Surrogate-model predictions

ML-r2SCAN+rVV10 run on film of CoAl(110) on In2O3(110) (bixbyite type) (remark: this method failed a lab check: a work of adhesion's change between two substrates) finished: W_sep = 2.06 J/m²
ML-r2SCAN+rVV10 run on P-3m1 Tm2O2S(0001) on P63/mmc InGaO3(10-12) finished: W_sep = 1.33 J/m²
ML-r2SCAN+rVV10 run on I4/mmm TaNi2(001) on P6222 NbSi2(10-10) finished: W_sep = 4.59 J/m²
ML-r2SCAN+rVV10 run on film of Rh(001) on FeSi-structured CoSi(110) (remark: this method has passed no lab check, and failed one on pairs that react) finished: W_sep = 4.32 J/m²
ML-r2SCAN+rVV10 run on NaCl(100) on top of NaHoS2(10-14) finished: W_sep = 0.74 J/m²
ML-r2SCAN+rVV10 run on Nb2C(100) on top of TeO2(101) (remark: this method failed a lab check: work of separation) finished: W_sep = 3.35 J/m²
ML-r2SCAN+rVV10 run on P-62m Pd2Si(0001) on P4/mmm TiAl(101) finished: W_sep = 3.37 J/m²
ML-r2SCAN+rVV10 run on film of Pd(111) on MnP-structured PdSi(111) (remark: this method has passed no lab check, and failed one on pairs that react) finished: W_sep = 3.73 J/m²
ML-r2SCAN+rVV10 run on KPrS2(0001) on top of CaMg2Sb2(0001) finished: W_sep = 0.31 J/m²
ML-r2SCAN+rVV10 run on La(001) on ZrSiO4(101) (zircon structure) (remark: this method failed a lab check: a work of adhesion's change between two substrates) finished: W_sep = 1.88 J/m²
ML-r2SCAN+rVV10 run on MnAs(10-10) on top of Pd3B(001) finished: W_sep = 2.21 J/m²
ML-r2SCAN+rVV10 run on NiAs(10-10) on top of Mg4Nb2O9(0001) (remark: this method failed a lab check: work of separation) finished: W_sep = 0.48 J/m²
ML-r2SCAN+rVV10 run on film of Pd(111) on Ta-terminated ε-Fe2N-structured Ta2N(10−11) (remark: this method has passed no lab check, and failed one on pairs that react) finished: W_sep = 5.17 J/m²
ML-r2SCAN+rVV10 run on Pm-3m ErMg(110) on Fm-3m Cu(100) finished: W_sep = 2.95 J/m²
ML-r2SCAN+rVV10 run on BaPd(010) on top of Yb(110) finished: W_sep = 0.93 J/m²
ML-r2SCAN+rVV10 run on Zr2Ni(211) on top of Ca(100) finished: W_sep = 1.86 J/m²
ML-r2SCAN+rVV10 run on ZrIr3(111) on top of WSe2(0001) (remark: this method failed a lab check: work of separation) finished: W_sep = 1.54 J/m²
ML-r2SCAN+rVV10 run on Pt2Si(101) on top of Tb(10-10) finished: W_sep = 3.85 J/m²
ML-r2SCAN+rVV10 run on Fm-3m Pb(111) on R-3m RbNdO2(0001) (remark: this method failed a lab check: work of separation) finished: W_sep = 0.39 J/m²
ML-r2SCAN+rVV10 run on TiC(100) on top of TaC(100) finished: W_sep = 4.47 J/m²
ML-r2SCAN+rVV10 run on Pm(0001) on top of Cu3Sn(100) finished: W_sep = 2.65 J/m²
ML-r2SCAN+rVV10 run on P4/mmm MnPt(001) on Fm-3m Rh(110) finished: W_sep = 4.85 J/m²
ML-r2SCAN+rVV10 run on film of Co(0001) on Si-terminated A15-structured V3Si(111) (remark: this method has passed no lab check, and failed one on pairs that react) finished: W_sep = 4.29 J/m²
ML-r2SCAN+rVV10 run on BaF2(110) on top of GaP(110) finished: W_sep = 0.26 J/m²